compound	symmetry	theory	predicted band gap [eV]
BaSr2NbO5	Immm	ML-HSE06	0.1
tetragonal BaAu₂O₄	I4₁/a	ML-G0W0 with spin-orbit coupling	3.1
rhombohedral Ag₇SnTe₆	R3	ML-HSE06	0.0
orthorhombic Mg₂PN₃	Pnma	ML-evGW0	5.8
orthorhombic Sr₂EuZr₈MoO₈	I2₁2₁2₁	ML-HSE06	0.0
K2Sc2PaSe6	C2/m	ML-HSE06	1.8
SiTeO4	P21/m	ML-HSE06	5.3
triclinic HgGe₂Bi₂	P1	ML-HSE06	0.0
monoclinic NiCr(AsO₄)₂	P2₁/m	ML-HSE06	1.7
orthorhombic CsKRu₄O₁₂	Pmc2₁	ML-HSE06	0.4
monoclinic Lu₃H₁₃C₇N₆O₁₅	P2/c	ML-HSE06	5.6
tetragonal SrMnIO₆	P4₂nm	ML-HSE06	2.5
Ba3P2O6	P-1	ML-HSE06	4.0
BiGaSO6	P-31c	ML-HSE06	4.0
monoclinic Ga₂PN₃O₃F₁₄	C2	ML-HSE06	5.1
monoclinic Al₃Cr₄HgTe₆Se₈	C2	ML-HSE06	0.0
orthorhombic FeAs₃O₇	C222₁	ML-HSE06	1.2
rhombohedral Lu₂In₂Te₃Se	R3m	ML-GW (G0W0 from r2SCAN)	0.9
orthorhombic Cu₂MnGeSb₄	Pmn2₁	ML-HSE06	0.0
PbZr2TiO8	P21/c	ML-HSE06	3.4
monoclinic V₁₀Ni₃O₁₆	Cm	ML-HSE06	1.2
monoclinic Y₃Cu₃Sn₂Te₆	Cm	ML-HSE06	0.6
monoclinic TlHgAs	C2/m	ML-HSE06	0.0
monoclinic Rb₃OF	C2/m	ML-HSE06	2.2